Estimates, from a fitted model

Li0.85K0.15F (room temperature) — ML-estimated high-frequency dielectric constant: 1.9
LaGe12Ru4 (room temperature) — ML-estimated Debye temperature: 400 K
La0.92Pr0.08SbSe2O (room temperature) — ML-estimated thermal conductivity: 1.1 W/(m K)
Ba2SnO2Br2 (room temperature) — ML-estimated atomic volume Ω: 26.4 Å³
HoFe0.95Cr0.05O3 (room temperature) — ML-estimated bandgap: 1.56 eV
P4/nmm YAgP2 (room temperature) — ML-estimated lattice constant a: 0.383 nm
B7Br5 (room temperature) — ML-estimated atomic volume Ω: 19.61 Å³
TeY2 (room temperature) — ML-estimated polycrystalline bulk modulus: 56 GPa
CeSb3 (room temperature) — ML-estimated elastic constant C12: 44 GPa
RbCd3AsCl4 (room temperature) — ML-estimated bandgap: 2.72 eV
LiTl3W0.04Mo1.96O8 (room temperature) — ML-estimated atomic volume Ω: 17.98 Å³
Cs2Rh2Cl6 (room temperature) — ML-estimated bandgap: 1.85 eV